Estimated by a model fitted to DFT

{"compound": "hexagonal BN", "system": "N-Li pair (N(B)–Li(i))", "method": "ML-predicted HSE06", "binding energy Eb ((N(B)-Li(i))⁻¹ formed from N(B)⁰ + Li(i)⁻¹, energy released on pairing) [eV]": 3.33}
{"compound": "cubic In2O3", "system": "W-Y pair (W(In)–Y(In))", "method": "ML-predicted HSE06", "binding energy Eb ((W(In)-Y(In))⁺³ formed from W(In)⁺³ + Y(In)⁰, energy released on pairing) [eV]": 0.1}
{"compound": "4H-SiC", "space_group": "P63mc", "system": "Re on C's site next to S on C's site", "method": "estimated HSE06", "binding energy Eb (Fermi energy at the conduction band edge, energy released on pairing) [eV]": 0.69}
{"compound": "monoclinic HfO2", "space_group": "P21/c, no. 14", "system": "Ag-H pair (Ag(Hf)–H(i))", "method": "surrogate HSE06", "binding energy Eb ((Ag(Hf)-H(i))⁻⁴ formed from Ag(Hf)⁻³ + H(i)⁻¹, energy released on pairing) [eV]": -0.22}
{"compound": "monoclinic ZrO2", "system": "Sn-Fe pair (Sn(Zr)–Fe(i))", "method": "ML-estimated HSE06", "binding energy Eb ((Sn(Zr)-Fe(i))⁻¹ formed from Sn(Zr)⁻¹ + Fe(i)⁰, energy released on pairing) [eV]": 0.54}
{"compound": "alpha-GaN", "system": "C-Ga pair (C(Ga)–Ga(i))", "method": "ML-predicted HSE06", "binding energy Eb ((C(Ga)-Ga(i))⁺⁴ formed from C(Ga)⁺¹ + Ga(i)⁺³, energy released on pairing) [eV]": 1.16}
{"compound": "CuAu-I ordered GaInAs2", "space_group": "P-4m2, no. 115", "system": "Ge-H pair (Ge(In)–H(i)), chemically ordered alloy", "method": "ML-predicted HSE06", "binding energy Eb ((Ge(In)-H(i))⁺² formed from Ge(In)⁺¹ + H(i)⁺¹, energy released on pairing) [eV]": -0.23}
{"compound": "wurtzite AlN", "space_group": "P63mc", "system": "In on Al's site next to Mn on Al's site", "method": "ML-predicted HSE06", "binding energy Eb (Fermi energy at the conduction band edge, energy released on pairing) [eV]": -0.02}
{"compound": "monoclinic Ga2O3", "system": "P-O pair (P(O)–O(i))", "method": "estimated HSE06", "binding energy Eb ((P(O)-O(i))⁻³ formed from P(O)⁻¹ + O(i)⁻², energy released on pairing) [eV]": -0.15}
{"compound": "wurtzite ZnO", "space_group": "P63mc", "system": "Si on Zn's site next to interstitial Cr", "method": "surrogate HSE06", "binding energy Eb (Fermi energy at the valence band edge, energy released on pairing) [eV]": -2.22}
{"compound": "alpha-quartz GeO2", "system": "As-Ta pair (As(O)–Ta(Ge))", "method": "ML-estimated HSE06", "binding energy Eb (Fermi energy at the conduction band edge, energy released on pairing) [eV]": 0.96}
{"compound": "α-Al2O3", "space_group": "R-3c", "system": "Mg on Al's site next to interstitial Cl", "method": "estimated HSE06", "binding energy Eb ((Mg(Al)-Cl(i))⁻² formed from Mg(Al)⁻¹ + Cl(i)⁻¹, energy released on pairing) [eV]": 0.08}
{"compound": "zinc-blende GaAs", "space_group": "F-43m, no. 216", "system": "Na-vacancy pair (Na(Ga)–V(Ga))", "method": "estimated HSE06", "binding energy Eb ((Na(Ga)-V(Ga))⁰ formed from Na(Ga)⁰ + V(Ga)⁰, energy released on pairing) [eV]": 1.34}